Estimated by a model fitted to DFT

Compound, Space group, Case, Theory, Remark, Result
cubic Sc2O3, -, complex formed by Na incorporated on the Sc sublattice and a Sc vacancy, estimated HSE06, shallow levels aren't counted, (-2/-3) CTL above the VBM 2.29 eV
HfO2, Pca21, Mn on Hf's site next to Y on Hf's site, ML-predicted HSE06, shallow levels aren't counted, (-3/-4) CTL above the VBM 5.07 eV
ceria (CeO2), Fm-3m, Be(Ce)-Zr(Ce) complex, surrogate HSE06, shallow levels aren't counted, (0/-2) CTL above the VBM 1.36 eV
β-Ga2O3, C2/m, P on Ga's site next to interstitial Cu, ML-HSE06, shallow levels aren't counted, (+1/-1) CTL above the VBM 4.14 eV